Properties predicted by machine learning for possibly hypothetical materials

## CaTi12In6Te3Ir4 (space group I-4m2)
ML-r²SCAN results
absorption cross section per unit volume of a small sphere in water from 700 to 1350 nm: 4.15 μm²/μm³

## Ca2ScNi3As4 (space group P-4m2)
ML-r²SCAN results
absorption cross section per unit volume of a small sphere in water from 700 to 1350 nm: 8.8 μm²/μm³

## Ag5In6 (space group C2/m)
ML-r²SCAN results
absorption cross section per unit volume of a small sphere in water from 700 to 1350 nm: 1.74 μm²/μm³

## Nb2LaAl3 (space group P6_3/mmc)
ML-r²SCAN results
absorption cross section per unit volume of a small sphere in water from 700 to 1350 nm: 4.56 μm²/μm³

## La6As5 (space group C2/m)
ML-r²SCAN results
absorption cross section per unit volume of a small sphere in water from 700 to 1350 nm: 6.46 μm²/μm³

## Mg5Zn3Fe10Sb12 (space group P63/mmc)
ML-r²SCAN results
absorption cross section per unit volume of a small sphere in water from 700 to 1350 nm: 4.52 μm²/μm³

## ZrTa2Be2C4 (space group R-3m)
ML-r²SCAN results
absorption cross section per unit volume of a small sphere in water from 700 to 1350 nm: 11.2 μm²/μm³

## Zn3Bi2Se2 (space group C2/m)
ML-r²SCAN results
absorption cross section per unit volume of a small sphere in water from 700 to 1350 nm: 4.00 μm²/μm³

## ScCu5NiPdO3 (space group Pmc2_1)
ML-r²SCAN results
absorption cross section per unit volume of a small sphere in water from 700 to 1350 nm: 6.46 μm²/μm³

## SrLa2P2 (space group P4/mbm)
ML-r²SCAN+rVV10 results
absorption cross section per unit volume of a small sphere in water from 700 to 1350 nm: 7.62 μm²/μm³

## Ca8Si3P3Pt2 (space group Pmm2)
ML-r²SCAN results
absorption cross section per unit volume of a small sphere in water from 700 to 1350 nm: 4.97 μm²/μm³

## SrNi9Ge4 (space group I4/mcm)
ML-r²SCAN results
absorption cross section per unit volume of a small sphere in water from 700 to 1350 nm: 5.33 μm²/μm³

## Ca2Ir2ZnIn3 (space group Cm)
ML-r²SCAN results
absorption cross section per unit volume of a small sphere in water from 700 to 1350 nm: 5.83 μm²/μm³

## Cs2PaW3O12 (space group R-3m)
ML-r²SCAN results
absorption cross section per unit volume of a small sphere in water from 700 to 1350 nm: 2.94 μm²/μm³

## ordered ScTe0.75S0.25 (space group Cmmm)
ML-r²SCAN+rVV10 results
absorption cross section per unit volume of a small sphere in water from 700 to 1350 nm: 10.5 μm²/μm³

## Y4BiSeS2 (space group P2/m)
ML-r²SCAN results
absorption cross section per unit volume of a small sphere in water from 700 to 1350 nm: 11.3 μm²/μm³

## Mg2Cu3Ga (space group P6_3/mmc)
ML-r²SCAN results
absorption cross section per unit volume of a small sphere in water from 700 to 1350 nm: 3.53 μm²/μm³

## CeScS2 (space group R3m)
ML-r²SCAN results
absorption cross section per unit volume of a small sphere in water from 700 to 1350 nm: 9.2 μm²/μm³

## Pd4PtCu3 (space group Pmma)
ML-r²SCAN results
absorption cross section per unit volume of a small sphere in water from 700 to 1350 nm: 3.42 μm²/μm³

## Y2Zn3Al (space group Cm)
ML-r²SCAN results
absorption cross section per unit volume of a small sphere in water from 700 to 1350 nm: 5.64 μm²/μm³

## TaCr2Ge (space group P4_2/mmc)
ML-r²SCAN results
absorption cross section per unit volume of a small sphere in water from 700 to 1350 nm: 3.70 μm²/μm³

## La3Pd3Sb4 (space group P-1)
ML-r²SCAN+rVV10 results
absorption cross section per unit volume of a small sphere in water from 700 to 1350 nm: 5.67 μm²/μm³

## Ba2LaGa9Pt12 (space group C2/m)
ML-r²SCAN results
absorption cross section per unit volume of a small sphere in water from 700 to 1350 nm: 5.04 μm²/μm³

## NbPd4Zn (space group F-43m)
ML-r²SCAN results
absorption cross section per unit volume of a small sphere in water from 700 to 1350 nm: 3.78 μm²/μm³